Machine-learning estimates, not calculations

Compound	Functional	Remark	Work of separation W_sep [J m-2]
Pca21 CoAsS(010) on I4/mmm Sr3Ti2O7(001)	ML-r2SCAN+rVV10	-	0.7
Pm-3m TmMg(100) on Cmme Pb2OClF(010)	ML-r2SCAN+rVV10	this method failed a lab check: work of separation	1.7
Pm-3m YZn(111) on C2/c CaGa4O7(20-1)	ML-r2SCAN+rVV10	this method failed a lab check: work of separation	3.3
WC-type molybdenum phosphide (10-10) on top of bcc lithium(111)	ML-r2SCAN+rVV10	-	2.5
fcc platinum(100) on top of orthorhombic Y3GaO6(110)	ML-r2SCAN+rVV10	this method failed a lab check: work of separation	1.4
Fm-3m VN(100) on P63/mmc Cr2AlC(10-10)	ML-r2SCAN+rVV10	-	1.6
cubic gallium phosphide (111)B on top of rhombohedral yttrium iodide (0001)	ML-r2SCAN+rVV10	-	0.2
Au(001) on CaO(001) (rock salt structure)	ML-r2SCAN+rVV10	this method failed a lab check: a work of adhesion's change between two substrates	0.9
fcc cobalt(111) on top of monoclinic tantalum diantimonide (10-1)	ML-r2SCAN+rVV10	-	2
Fm-3m Ca(111) on Cmcm YSi(010)	ML-r2SCAN+rVV10	-	1.2
hexagonal Ta3AlC2(0001) on top of hexagonal titanium diboride (0001)	ML-r2SCAN+rVV10	-	8
rhombohedral strontium nitride bromide (0001) on top of fergusonite praseodymium niobate (22-1)	ML-r2SCAN+rVV10	-	0.6
orthorhombic IrGe(011) on top of cubic aluminum phosphide (100)	ML-r2SCAN+rVV10	this method failed a lab check: work of separation	2.2
tetragonal copper zinc germanium sulfide (110) on top of orthorhombic tantalum(V) nitride (001)	ML-r2SCAN+rVV10	-	1.1
hexagonal cadmium selenide (0001)A on top of rhombohedral manganese titanate (0001)	ML-r2SCAN+rVV10	-	0.8
tungsten(110)/cubic perovskite-structured potassium magnesium fluoride (110)	ML-r2SCAN+rVV10	this method failed a lab check: a work of adhesion's change between two substrates	0.7
rhombohedral copper aluminum oxide (01-12) on top of sillenite Bi12GeO20(110)	ML-r2SCAN+rVV10	-	0.6
Pnma Cr3C2(101) on P6/mmm HfB2(0001)	ML-r2SCAN+rVV10	-	5.5
cubic Co2MnSi(111) on top of orthorhombic Ba2ZnBi2(110)	ML-r2SCAN+rVV10	this method failed a lab check: work of separation	1.8
orthorhombic nickel monosilicide (001) on top of rhombohedral arsenic(0001)	ML-r2SCAN+rVV10	-	1.4
tetragonal thallium tetrafluoroaluminate (001) on top of tetragonal hafnium oxide (001)	ML-r2SCAN+rVV10	-	0.4
hexagonal Ru7B3(10-10) on top of tetragonal tellurium dioxide (110)	ML-r2SCAN+rVV10	this method failed a lab check: work of separation	1.9
orthorhombic YGe(010) on top of cubic PtAl(110)	ML-r2SCAN+rVV10	-	3
trigonal bismuth phosphate (0001) on top of trigonal lanthanum oxide (0001)	ML-r2SCAN+rVV10	-	1